ML-r2SCAN gives Ca3Ag4SnS3O4 (P-3m1) an electronic polarisability of 37.1 Å³ per formula unit.
ML-r2SCAN gives Hg2ZnSe3 (Cc) an electronic polarisability of 29.2 Å³ per formula unit.
ML-r2SCAN and r2SCAN+rVV10 gives NaCaP (P-62m) an electronic polarisability of 10.9 Å³ per formula unit.
ML-HSE06 predicts that O (P3121) has an electronic polarisability of 2.49 Å³ per formula unit.
ML-r2SCAN gives LaFe5O9 (P21/c) an electronic polarisability of 24.9 Å³ per formula unit.
ML-r2SCAN gives AgMgAuF6 (P-31c) an electronic polarisability of 14.6 Å³ per formula unit.
ML-HSE06 predicts that Ca2NiH2WO7 (I4/m) has an electronic polarisability of 15.4 Å³ per formula unit.
ML-HSE06 predicts that Gd4Ta2Ga3O14 (Pm) has an electronic polarisability of 35.5 Å³ per formula unit.
ML-HSE06 gives K2MnS2 (Ibam) an electronic polarisability of 14.3 Å³ per formula unit.
ML-r2SCAN predicts that Sr2ScGaO5 (Ima2) has an electronic polarisability of 14.3 Å³ per formula unit.
ML-HSE06 gives Ba2(S2O5)(SO3) (P-1) an electronic polarisability of 19.5 Å³ per formula unit.
ML-HSE06 predicts that Ca2ScSbO6 (Pc) has an electronic polarisability of 13.9 Å³ per formula unit.
ML-r2SCAN and HSE06 predicts that Gd2W4O15 (P21/c) has an electronic polarisability of 34.2 Å³ per formula unit.
ML-HSE06 gives CaTb2PdO5 (P4/mbm) an electronic polarisability of 15.1 Å³ per formula unit.
ML-r2SCAN and r2SCAN+rVV10 predicts that Mg2Al10Hg3Te10Se10 (Cmc2_1) has an electronic polarisability of 85 Å³ per formula unit.
ML-HSE06 predicts that Rb2SnAs2 (Ibam) has an electronic polarisability of 26.5 Å³ per formula unit.
ML-r2SCAN gives HgInAlS4 (I-4) an electronic polarisability of 25.0 Å³ per formula unit.
ML-HSE06 gives LaGe3N5 (P2_12_12_1) an electronic polarisability of 17.5 Å³ per formula unit.
ML-HSE06 gives Rb2Ti4O9 (C2/m) an electronic polarisability of 24.9 Å³ per formula unit.
ML-r2SCAN predicts that CdMg2O3 (Pm) has an electronic polarisability of 8.5 Å³ per formula unit.
ML-r2SCAN and r2SCAN+rVV10 predicts that CsNiAsS4 (P42/mnm) has an electronic polarisability of 24.9 Å³ per formula unit.
ML-HSE06 gives Sn3Te(PO4)6 (R3) an electronic polarisability of 40.7 Å³ per formula unit.
ML-r2SCAN predicts that Cd2SiS4 (I-42m) has an electronic polarisability of 22.7 Å³ per formula unit.
ML-HSE06 gives Sr(VO)2(AsO4)2 (C2) an electronic polarisability of 20.9 Å³ per formula unit.